Surrogate-model predictions

Task: estimate the estimated r2SCAN+rVV10 result for a cubic LaMg(111)/rhombohedral B₁₃C₂(0001) stack.
Answer: interface separation energy 4.33 J/m2